Within ML-r2SCAN with HSE06 band edges, a Zn-on-Ca substitution in Ca6 Hf1 O8 (Fm-3m) (Δμ at the growth limit of lowest defect ΔH_f) (remark: further charges may be stable) is found to have a formation energy with Fermi level in mid gap of 0.9 eV.